Formula & Symmetry & System & Functional & Remark & Result \\
\hline
FeZrCo glass (atomic ratio Fe:Zr:Co = 46:29:25) & - & - & ML-r²SCAN & a learned potential made the glass & formation energy -0.01 eV/atom \\
monolayer phosphorene on RuO2(110) & - & - & ML-r2SCAN+rVV10 with HSE06 band edges & this method failed a lab check & electron barrier 0.35 eV \\
RbK2TlI4 & Pc & - & ML-r2SCAN+rVV10 & - & mean electron effective mass 0.84 electron masses \\
cubic Pa₃Si & Pm3̄m, no. 221 & - & ML-r²SCAN & - & bulk modulus 114 GPa \\
PtMn2 & Fm-3m & Mn and Pt on each other's sites, charge: 0 & ML-r²SCAN & - & energy to exchange two nearby atoms 1.61 eV \\
TaZrN glass (atomic ratio Ta:Zr:N = 55:31:14) & - & - & ML-r²SCAN & a learned potential made the glass; the modulus is about 15% above a fully relaxed glass's & Young's modulus 133 GPa \\
dittmarite-type KMgPO₄·H₂O & - & - & ML-r2SCAN and r2SCAN+rVV10 & - & electronic permittivity 2.42 \\
Ca3Ni6CuC2 & R-3m & - & ML-r²SCAN & - & shear modulus 53 GPa \\